Machine-learning estimates, not calculations

Calculations on a nearest-neighbor pair of interstitial Ni and a Cl atom occupying a C site in C in Fd-3m with ML-predicted HSE06 yield a binding energy (positive if they attract) (Cl_C(+2) + Ni_i(+1) → Cl_C–Ni_i(+3)) of -0.55 eV.
With surrogate DFT-HSE06, we obtain for a substitutional iron impurity at the gallium site adjacent to a vanadium interstitial defect in monoclinic gallium oxide a pair binding energy (neutral defects, energy released on pairing) of 1.08 eV.
Calculations on a vacancy of In next to interstitial Cr in zinc-blende InP in F-43m with surrogate HSE06 yield a neutral complex dissociation energy of 2.79 eV.
Calculations on a V_O vacancy next to a Cl_i interstitial in hexagonal La2O3 in P-3m1 with estimated HSE06 yield a binding energy (positive if they attract) (Fermi level at the conduction band's bottom) of 0.55 eV.